Estimated by a model fitted to DFT

tetragonal zirconium oxide, Re hopping between interstitial positions, charge state +2; ML-predicted HSE06; migration barrier: 2.34 eV